crystal & theory & valence band discontinuity ΔE$_v$ (positive if higher in HfO$_2$) [eV] \\
\hline
Fm$\bar{3}$m HfO$_2$ (110) on top of Fd$\bar{3}$m Ge (100) & ML-r²SCAN+rVV10 with HSE06 band edges & -4.0 \\